Output of a DFT surrogate for materials that may not exist (not simulated directly).

With ML-HSE06 on a learned potential's paths, we obtain for nickel vacancy diffusion in Ni₉Sb₂As₄S₂₄ [No. 15] (ion charge: 2, path: the easiest) a migration barrier of 1.37 eV. Calculations on F migration by the vacancy mechanism in Ca5Sb3F [I4/mcm] (charge: -1, path: the easiest) with ML-r2SCAN+rVV10 on a learned potential's paths yield a migration barrier of 2.19 eV.